Values estimated by a neural network for real and hypothetical materials.

ML-HSE06 run on Rb2PtTe2 (Immm) finished: predicted band gap = 1.6 eV
ML-DD-r2SCANH with spin-orbit coupling run on CsYBr4 (C2/c) finished: predicted band gap = 6.9 eV
ML-HSE06 run on In8Hf3N12 (#157) finished: predicted band gap = 1.3 eV
ML-HSE06 run on HgZn2Be2S5 (#13) finished: predicted band gap = 3.1 eV
ML-HSE06+D3 run on EuCdO2Cl (Pnma) finished: predicted band gap = 2.9 eV
ML-HSE06 run on Cs2ZrW3O12 (#166) finished: predicted band gap = 3.9 eV
ML-HSE06 run on LiZnNiBi (#216) finished: predicted band gap = 0.0 eV
ML-HSE06 run on Sn12Ge11TeO48 (P1) finished: predicted band gap = 1.8 eV